Q: What does ML-r²SCAN give for non-crystalline Fe54Ni24B8P14 (remark: a learned potential made the glass)?
A: The density is 7.41 g/cm³.

Task: estimate the ML-r2SCAN+rVV10 result for 24.2Al2O3-42.2TiO2-33.5HfO2 glass (mol%) (remark: a learned potential made the glass).
Answer: density 5.44 g/cm³

Task: estimate the ML-r2SCAN+rVV10 result for 36.1B2O3-44.9SiO2-19MgO glass (mol%) (remark: a learned potential made the glass).
Answer: density 2.13 g/cm³

Task: estimate the ML-r2SCAN+rVV10 result for In45Si35Te20 glass (remark: a learned potential made the glass).
Answer: density 5.42 g/cm³

Task: estimate the ML-r2SCAN+rVV10 result for amorphous Ge40Te20Se40 (remark: a learned potential made the glass).
Answer: density 4.79 g/cm³

Task: estimate the ML-r²SCAN result for non-crystalline W58B37Bi5 (remark: a learned potential made the glass).
Answer: density 15.40 g/cm³

Q: What does ML-r2SCAN+rVV10 give for 25La2O3-36.2MgO-32.5ZrO2-6.2HfO2 glass (mol%) (remark: a learned potential made the glass)?
A: The density is 5.60 g/cm³.

Task: estimate the ML-r2SCAN+rVV10 result for Ge20Si13Ga33Te34 glass (remark: a learned potential made the glass).
Answer: density 5.12 g/cm³